These calculated values have been blurred a little, so none is exact.

For the V_Te–P_Te complex in zinc telluride (remark: P_Te–v_Te can rearrange into a lower defect; v_Te can rearrange into a lower defect), we find the approximate DFT-HSE06 E_bind (positive means attraction) for (P_Te-V_Te)⁺ formed from P_Te⁻ + V_Te²⁺ to be 0.74 eV.
Note that the approximate r²SCAN+rVV10 with HSE06 band edges barrier height for holes going from CuGaTe2 to LiBr for tetragonal CuGaTe2(103) grown on cubic LiBr(100) is about 2.3 eV.
Our approximate DFT-r2SCAN estimate of the E_seg (from bulk Ge) for substitutional Pb on Ge or Si sites at the Ge/Si(110) interface (0.8×10¹⁴ atoms/cm²) is about -0.06 eV.
For β-Al0.75Ga1.25O3/β-Al0.75In0.5Ga0.75O3 on β-Ga2O3(010), approximate dielectric-dependent hybrid + SOC gives the barrier height for electrons going from β-Al0.75Ga1.25O3 to β-Al0.75In0.5Ga0.75O3 as -0.84 eV.
Method: approximate DFT-HSE06; property: E_bind (positive means attraction) for neutral pair from neutral constituents; structure: the Mg_B–Mg_B complex in zinc-blende boron nitride; value: about 0.43 eV.
Density functional theory with approximate DFT-r2SCAN puts the E(d = 3.62 Å) − E(nearest pair) for q = 0 (lowest found) for the N_C–Ga_Si complex in 4H-carborundum at about 0.7 eV.
